ML estimates for real and hypothetical materials (not first-principles results):

[ML-r2SCAN] cubic Lu5 Mg24 [No. 217]: electron-phonon resistivity at 300 K = 34.1 μΩ-cm